These calculated values have been blurred a little, so none is exact

approximate DFT-r2SCAN run on bulk 2H-tungsten diselenide, migration of the beryllium interstitial, doubly positive finished: migration barrier (within the (0 0 1) plane) = 1.14 eV
approximate DFT-r2SCAN run on LiTaO3 [R3c], C migration by the vacancy mechanism, rhombohedral, on O's site, paired with a vacancy of O, charge 0 (remark: The lowest form's or the saddle's largest moves, in the smaller cell and then in HSE06, add up to over 0.8 Å, so HSE06's value is less sure) finished: migration barrier (within the (0 0 1) plane) = 2.02 eV
approximate DFT-r2SCAN run on CdTe (cadmium telluride), migration of the platinum interstitial, net charge 0 finished: migration barrier (in all three dimensions) = 0.89 eV
approximate DFT-r2SCAN run on fluorite-type calcium fluoride, migration of the platinum interstitial, net charge 0 finished: migration barrier (in all three dimensions) = 1.47 eV
approximate DFT-r2SCAN run on ordered crystalline IGZO, migration of the silver interstitial, singly positive finished: migration barrier (along [0 1 0]) = 0.31 eV
approximate DFT-HSE06 run on bixbyite indium sesquioxide, migration of the iron interstitial, doubly positive, unpaired electrons: 4 finished: migration barrier (in all three dimensions) = 0.76 eV
approximate DFT-HSE06 run on corundum aluminium oxide, diffusion of the Y_Al-V_Al complex, triply negative finished: migration barrier (in all three dimensions) = 2.35 eV
approximate DFT-HSE06 run on Sc2O3 [Ia-3], Ge migration by the interstitial mechanism, bixbyite, charge 0 finished: migration barrier (in all three dimensions) = 1.75 eV
approximate DFT-r2SCAN run on Rh (metallic rhodium), diffusion of the Mo_Rh-V_Rh complex finished: migration barrier (in all three dimensions) = 2.26 eV
approximate DFT-r2SCAN run on hcp cobalt, diffusion of the Cu_Co-V_Co complex finished: migration barrier (in all three dimensions) = 0.95 eV
approximate DFT-r2SCAN run on ZrO2 [P21/c], K migration by the interstitial mechanism, monoclinic, charge +1 finished: migration barrier (along [0 1 0]) = 1.64 eV
approximate DFT-r2SCAN run on InP (indium(III) phosphide), migration of the antimony interstitial, singly positive finished: migration barrier (in all three dimensions) = 1.07 eV
approximate DFT-r2SCAN run on orthorhombic yttrium trifluoride, migration of the titanium interstitial, net charge +4 finished: migration barrier (along [0 1 0]) = 1.48 eV
approximate DFT-r2SCAN run on MgO (magnesia), diffusion of the Be_Mg-V_Mg complex, doubly negative finished: migration barrier (in all three dimensions) = 1.91 eV
approximate DFT-HSE06 run on bixbyite yttrium(III) oxide, diffusion of the B_Y-V_Y complex, triply negative finished: migration barrier (in all three dimensions) = 2.59 eV
approximate DFT-r2SCAN run on bulk 2H-molybdenum(IV) sulfide, diffusion of the N_S-V_S complex, singly negative, unpaired electrons: 2 finished: migration barrier (within the (0 0 1) plane) = 2.83 eV
approximate DFT-r2SCAN run on W (tungsten), migration of the fluorine interstitial finished: migration barrier (in all three dimensions) = 0.34 eV
approximate DFT-r2SCAN run on HfSiO4 [I41/amd], Ti migration by the interstitial mechanism, zircon-type, charge +2, unpaired electrons: 2 finished: migration barrier (along [0 0 1]) = 0.15 eV
approximate DFT-HSE06 run on La2O3 [P-3m1], Li migration by the interstitial mechanism, hexagonal, charge +1 (remark: The lowest form's or the saddle's largest moves, in the smaller cell and then in HSE06, add up to over 0.8 Å, so HSE06's value is less sure) finished: migration barrier (within the (0 0 1) plane) = 0.23 eV
approximate DFT-r2SCAN run on GaN (gallium(III) nitride), migration of the tantalum interstitial, triply positive (remark: In r2SCAN a form with the displaced host atom further from the guest, or the host further rearranged, lies up to 0.2 eV below the lowest compact form) finished: migration barrier (within the (0 0 1) plane) = 1.42 eV
approximate DFT-HSE06 run on zincblende zinc(II) sulfide, migration of the tantalum interstitial, net charge +4, unpaired electrons: 1 (remark: In r2SCAN a form with the displaced host atom further from the guest, or the host further rearranged, lies up to 0.2 eV below the lowest compact form) finished: migration barrier (in all three dimensions) = 0.97 eV
approximate DFT-r2SCAN run on ordered ferroelectric Hf0.5Zr0.5O2, migration of the iron interstitial, triply positive, unpaired electrons: 1 (remark: If the spin changes on the way, to 3 unpaired electrons, the barrier in r2SCAN in the smaller cell could be as low as 2.37 eV; If the spin changes on the way, to 5 unpaired electrons, the barrier in r2SCAN could be as low as 2.23 eV; If the spin changes on the way, to 5 unpaired electrons, the barrier in HSE06 could be as low as 2.06 eV) finished: migration barrier (along [1 0 0]) = 3.68 eV
approximate DFT-r2SCAN run on ordered zincblende In0.5Ga0.5As, migration of the ruthenium interstitial, singly positive, unpaired electrons: 1 (remark: The search reached its limit of time before it had tried every likely hop, so a lower path is likelier than usual) finished: migration barrier (within the (0 0 1) plane) = 0.05 eV
approximate DFT-r2SCAN run on rhombohedral yttrium oxyfluoride, migration of the zirconium interstitial, net charge +4 (remark: In r2SCAN the search met a form with two or more host atoms on other elements' sites, 3.4 eV under the path's top; The lowest form's or the saddle's largest moves, in the smaller cell and then in HSE06, add up to over 0.8 Å, so HSE06's value is less sure) finished: migration barrier (within the (0 0 1) plane) = 3.7 eV